FeScF4 (space group C2); ML-r2SCAN+U and HSE06; static k value 7.5
tetragonal In (101) on an orthorhombic ScAlN2 (010) [wurtzite (10-10)] substrate; ML-r2SCAN+rVV10 (remark: this method failed a lab check); work of separation W_sep 1.45 J/m^2
film of CuPd (110) on corundum-type Al2O3 (01−12); ML-r2SCAN+rVV10 (remark: this method failed a lab check); work of separation W_sep 1.36 J/m^2
Zn0.3125Cd0.6875S/Cd0.125Mg0.875S on Ge(110); ML-HSE06 + spin-orbit coupling (remark: this method failed a lab check); E_c(Cd0.125Mg0.875S) - E_c(Zn0.3125Cd0.6875S) 0.93 eV